Values estimated by a neural network.

ML-r²SCAN run on (21-31)-oriented VBiSrO5 surface in P321, No. 150, from the bulk band edges finished: E_vac − E_VBM = 6.7 eV
ML-HSE run on (001)-oriented SnCaSb2 surface in I-42d, No. 122, from the bulk band edges finished: E_vac − E_VBM = 4.6 eV
ML-r²SCAN run on (011)-oriented V2Sr2O7 surface in C2/c, No. 15, from the bulk band edges finished: E_vac − E_VBM = 7.3 eV
ML-HSE run on (201)-oriented GaIn2N3 surface in Cm, No. 8, from the bulk band edges finished: E_vac − E_VBM = 5.8 eV
ML-HSE run on CsS3 in P-1, (110) surface, from the bulk band edges finished: E_vac − E_VBM = 4.6 eV
ML-r²SCAN run on LaGdCu2O4 in P-3m1, (10-10) surface, from the bulk band edges finished: E_vac − E_VBM = 4.7 eV
ML-HSE run on (01-11)-oriented CuRa4AsS3 surface in P-3m1, No. 164, from the bulk band edges finished: E_vac − E_VBM = 3.1 eV
ML-HSE run on (0001)-oriented ErNaTe2 surface in R-3m, No. 166, from the bulk band edges (remark: 4f levels left out) finished: E_vac − E_VBM = 3.2 eV
ML-r²SCAN run on (001)-oriented ordered BeGeAs0.5P1.5 surface in C2, No. 5, from the bulk band edges finished: E_vac − E_VBM = 4.9 eV
ML-r²SCAN run on Ga2S3 in R-3c, (10-11) surface, from the bulk band edges finished: E_vac − E_VBM = 6.8 eV
ML-r²SCAN run on (001)-oriented CrSi3P3 surface in P21, No. 4, from the bulk band edges finished: E_vac − E_VBM = 5.3 eV
ML-r2SCAN+rVV10 run on (001)-oriented C7H3LaN2O6 surface in P21/c, No. 14, from the bulk band edges finished: E_vac − E_VBM = 6.8 eV